Machine-learning estimates for materials that may not exist (not simulated directly)

Q: What does ML-r2SCAN shifted to the HSE06 gap give for monoclinic Na2Mn2Se3 in C2/c?
A: The long-wavelength index of refraction is 2.21.

Q: What does ML-r2SCAN+rVV10 shifted to the HSE06 gap give for Y2Sc4Te9 in P-3c1?
A: The long-wavelength index of refraction is 3.15.

Task: estimate the ML-r2SCAN shifted to the HSE06 gap result for Gd3NiAlS7 in P63.
Answer: long-wavelength index of refraction 2.50

Task: estimate the ML-r2SCAN+rVV10 shifted to the HSE06 gap result for monoclinic KRbCr2At2PdSe4 in P2_1.
Answer: long-wavelength index of refraction 2.72

Q: What does ML-r2SCAN+rVV10 shifted to the HSE06 gap give for CsRb2Cr3Te2Se4 in R3m?
A: The long-wavelength index of refraction is 2.78.

Task: estimate the ML-r2SCAN shifted to the HSE06 gap result for tetragonal La2O3 in P-42_1c.
Answer: long-wavelength index of refraction 2.00

Task: estimate the ML-r2SCAN shifted to the HSE06 gap result for rhombohedral Pb2Pd3O8 in R-3m.
Answer: long-wavelength index of refraction 2.77

Q: What does ML-r2SCAN+U shifted to the HSE06 gap give for CaAgCoF6 in C2?
A: The long-wavelength index of refraction is 1.72.

Q: What does ML-r2SCAN+rVV10 shifted to the HSE06 gap give for tetragonal K3NaTe2 in P4?
A: The long-wavelength index of refraction is 1.96.

Q: What does ML-r2SCAN+rVV10 shifted to the HSE06 gap give for orthorhombic Tl6In6Ge6Te9As4Se9 in I222?
A: The long-wavelength index of refraction is 3.18.

Task: estimate the ML-r2SCAN+rVV10 shifted to the HSE06 gap result for trigonal K2HoYS4 in P-3m1.
Answer: long-wavelength index of refraction 2.14

Task: estimate the ML-r2SCAN shifted to the HSE06 gap result for orthorhombic CuInF5 in Immm.
Answer: long-wavelength index of refraction 1.453

Task: estimate the ML-r2SCAN+rVV10 shifted to the HSE06 gap result for orthorhombic K3Fe2Te4 in Pnma.
Answer: long-wavelength index of refraction 2.47

Q: What does ML-r2SCAN+rVV10 shifted to the HSE06 gap give for tetragonal AgCd2AlS4 in I-42m?
A: The long-wavelength index of refraction is 2.28.

Q: What does ML-r2SCAN shifted to the HSE06 gap give for tetragonal BaSrW2O8 in I-4?
A: The long-wavelength index of refraction is 1.90.

Q: What does ML-r2SCAN+U shifted to the HSE06 gap give for Fe3V(PO4)4 in Pm?
A: The long-wavelength index of refraction is 1.86.

Task: estimate the ML-r2SCAN shifted to the HSE06 gap+SOC result for rhombohedral RhTe6Cl3 in R-3c.
Answer: long-wavelength index of refraction 3.24

Q: What does ML-r2SCAN shifted to the HSE06 gap give for Ag2BiAlS4 in Pmn21?
A: The long-wavelength index of refraction is 2.66.

Q: What does ML-r2SCAN+rVV10 shifted to the HSE06 gap give for orthorhombic MnTe8Mo7O40 in Pbcm?
A: The long-wavelength index of refraction is 2.17.

Q: What does ML-r2SCAN+U shifted to the HSE06 gap give for monoclinic HgCa3F8 in Cc?
A: The long-wavelength index of refraction is 1.548.

Q: What does ML-r2SCAN shifted to the HSE06 gap+SOC give for K3CdCl5 in I4/mcm?
A: The long-wavelength index of refraction is 1.64.

Task: estimate the ML-r2SCAN+U shifted to the HSE06 gap result for monoclinic BiAlO3 in Pm.
Answer: long-wavelength index of refraction 2.21

Task: estimate the ML-r2SCAN+U shifted to the HSE06 gap result for TiGeMoO6 in P-31c.
Answer: long-wavelength index of refraction 2.39

Q: What does ML-r2SCAN+rVV10 shifted to the HSE06 gap give for monoclinic Hg2TeO4 in P2/c?
A: The long-wavelength index of refraction is 2.22.

Task: estimate the ML-r2SCAN shifted to the HSE06 gap result for monoclinic CdS2O5 in C2/c.
Answer: long-wavelength index of refraction 1.76

Task: estimate the ML-r2SCAN shifted to the HSE06 gap result for SrSnF6 in Fm-3m.
Answer: long-wavelength index of refraction 1.370

Q: What does ML-r2SCAN+rVV10 shifted to the HSE06 gap give for trigonal BaInSb in P3m1?
A: The long-wavelength index of refraction is 4.24.

Task: estimate the ML-r2SCAN+U shifted to the HSE06 gap result for orthorhombic TaTlSiNi6O12 in Immm.
Answer: long-wavelength index of refraction 2.14

Task: estimate the ML-r2SCAN+rVV10 shifted to the HSE06 gap result for rhombohedral Rb4ScPu3S8 in R-3m.
Answer: long-wavelength index of refraction 2.23

Q: What does ML-r2SCAN shifted to the HSE06 gap give for orthorhombic Sn2CuRhF6 in Cmc2_1?
A: The long-wavelength index of refraction is 2.21.

Q: What does ML-r2SCAN+rVV10 shifted to the HSE06 gap give for monoclinic C16H17NO4 in P2_1?
A: The long-wavelength index of refraction is 1.72.

Q: What does ML-r2SCAN shifted to the HSE06 gap give for monoclinic CsMg(SO3)2 in C2/m?
A: The long-wavelength index of refraction is 1.61.